# Estimates from a network trained on simulations (not calculations)

We ran ML-DFT (r2SCAN) on La2TaPt4Mg3 (space group P-4m2) and found that its estimated Eg is 0.00 eV.